Neural-network predictions for materials that may not exist:

Bi8SbSn4 (Pm-3m)
functional: ML-r²SCAN
bulk modulus: 47.1 GPa

Ta8Cu2RhC3 (Cmcm)
functional: ML-r²SCAN
bulk modulus: 245 GPa